Approximate values from a learned model for known or invented materials (not calculations).

Calculations on neutral V$_{\mathrm{Ni}}$ in NiBi (nickel bismuthide) (P6$_{3}$/mmc, No. 194) (Ni-rich) with ML-r2SCAN meta-GGA yield a defect formation enthalpy ΔH$_{f}$ of -0.04 eV.
With ML-r2SCAN meta-GGA, we obtain for LuScO$_{3}$ (lutetium scandium oxide) (Ibca, No. 73) (temperature: 300) an isotopically pure average lattice thermal conductivity at 300 K (r2SCAN, BTE) of 8.9 W/(m K).